Estimated by a model fitted to DFT

film of bcc V(110) on TiO2(101) [I41/amd]
functional: ML-r2SCAN+rVV10
remark: this method failed a lab check: work of separation
work per unit area to separate the interface into two free surfaces: 2.78 J/m^2

film of hexagonal Cd(0001) on orthorhombic VB(111)
functional: ML-r2SCAN+rVV10
work per unit area to separate the interface into two free surfaces: 1.89 J/m^2

film of orthorhombic SrSn(010) on cubic Si(111)
functional: ML-r2SCAN+rVV10
remark: this method failed a lab check: work of separation
work per unit area to separate the interface into two free surfaces: 1.51 J/m^2

film of cubic LaZn(110) on fcc Pb(110)
functional: ML-r2SCAN+rVV10
work per unit area to separate the interface into two free surfaces: 1.59 J/m^2